Neural-network predictions for known or invented materials (not calculations):

We ran ML-r2SCAN+rVV10 on the (11-20) surface plane of WMo<sub>3</sub>Se<sub>4</sub>S<sub>4</sub> [P3m1] and found that its ionisation energy is 5.02 eV. When the (103) surface plane of Fe<sub>2</sub>RhAg<sub>2</sub>Pt [P4/mmm] is calculated with ML-r2SCAN meta-GGA, the electron work function is 4.60 eV.